Surrogate-model predictions

* 4H-SiC, nearest-neighbor pair of substitutional S on the C sublattice and S substituting for C: ML-HSE06 (remark: shallow levels aren't counted) transition level below conduction band (+1/0) 0.32 eV
* zinc-blende AlAs, Sc at a site normally held by Al immediately neighbouring a vacancy left by a missing Al atom: ML-estimated HSE06 (remark: shallow levels aren't counted) ε(0/-1) referenced to the valence band edge 0.68 eV
* monoclinic ZrO2 (space group P21/c), Se replacing an O atom paired with Si replacing a Zr atom: ML-estimated HSE06 pair binding energy for a Fermi level at the conduction band's bottom 0.94 eV
* wurtzite GaN, one In atom in place of a host Ga atom and one Sn atom in place of a host Ga atom on neighbouring sites: surrogate HSE06 binding energy with the Fermi level at mid-gap -0.02 eV
* α-Al2O3, complex of Cl replacing an O atom and S on the O site: estimated HSE06 fixed-charge binding energy (q = +5) -0.69 eV
* diamond (C), vanadium interstitial defect next to Se at a substitutional site: ML-predicted hybrid DFT (HSE06) (remark: shallow levels aren't counted) transition level above valence band (+4/+3) 0.51 eV
* polar orthorhombic HfO2, lutetium in place of one hafnium atom paired with the oxygen vacancy: surrogate HSE06 (remark: shallow levels aren't counted) -1/-3 thermodynamic level below the CBM 0.58 eV
* silicon, 1NN complex of the Cu interstitial with Bi substituting for Si: surrogate HSE06 (remark: shallow levels aren't counted) transition level below conduction band (+2/+1) 0.52 eV
* ZnSe, Pd on interstitial sites in the 0 charge state, zinc-blende: estimated r2SCAN energy barrier for diffusion (excluding formation) 0.46 eV
* Sc2O3 (space group Ia-3), Y_Sc bound to a nearest-neighbour Sc vacancy carrying total charge -3, bixbyite: ML-r2SCAN activation energy for migration 2.77 eV
* zinc-blende ZnS, complex of vanadium at an interstitial site and H at an interstitial site: ML-estimated HSE06 hybrid DFT (remark: shallow levels aren't counted) E(3+/2+) - E$_{VBM}$ 0.67 eV
* β-Ga2O3, B on Ga's site next to Zn on Ga's site: estimated HSE06 (remark: shallow levels aren't counted) transition level above valence band (+2/+1) 0.27 eV